Estimated by a model fitted to DFT

estimated r2SCAN+rVV10 predicts that Fm-3m Co2FeSi(111) on Pm-3m LaMg(110) has a work of separation W_sep of 3.26 J m⁻². estimated r2SCAN+rVV10 gives a film of body-centered cubic Nb(110) on cubic ScPd3(111) a work of separation W_sep of 3.81 J m⁻². estimated r2SCAN+rVV10 predicts that F-43m BP(111)A on R-3m Al4C3(0001) has a work of separation W_sep of 1.77 J m⁻². estimated r2SCAN+rVV10 gives a film of hexagonal Cr2AlC(0001) on CrB-type TaB(001) a work of separation W_sep of 4.96 J m⁻². estimated r2SCAN+rVV10 predicts that a film of hexagonal WB2(0001) on tetragonal CuGaS2(101) (remark: this method failed a lab check: work of separation) has a work of separation W_sep of 2.7 J m⁻². estimated r2SCAN+rVV10 gives P63/mcm Ti5Si3(10-11) on Cmmm Ta5B6(010) a work of separation W_sep of 4.92 J m⁻². estimated r2SCAN+rVV10 gives a film of B2 TmTl(110) on cubic CdSe(100) (remark: this method failed a lab check: work of separation) a work of separation W_sep of 1.4 J m⁻². estimated r2SCAN+rVV10 predicts that Pm-3m TbZn(100) on Fm-3m Ba2MgWO6(100) (remark: this method failed a lab check: work of separation) has a work of separation W_sep of 2.63 J m⁻². estimated r2SCAN+rVV10 predicts that a film of hexagonal Re(0001) on orthorhombic ScAlN2(110) [wurtzite (10-10)] (remark: this method failed a lab check: work of separation) has a work of separation W_sep of 2.55 J m⁻². estimated r2SCAN+rVV10 predicts that P-6m2 MoP(10-11) on P42/mnm V8N(110) has a work of separation W_sep of 4.72 J m⁻². estimated r2SCAN+rVV10 predicts that I4/mcm Pt3Ge(101) on R-3 ZnSnF6(01-12) (remark: this method failed a lab check: work of separation) has a work of separation W_sep of 0.5 J m⁻². estimated r2SCAN+rVV10 predicts that a film of cubic BaNbO3(100) on rhombohedral KHoS2(0001) (remark: this method failed a lab check: work of separation) has a work of separation W_sep of 0.74 J m⁻².